Formula & Space group & Method & Predicted direct gap E$_g$^dir [eV] \\
\hline
sodium lead chloride Na$_2$PbCl$_4$ & Cmmm & ML-r²SCAN+rVV10 & 4.2 \\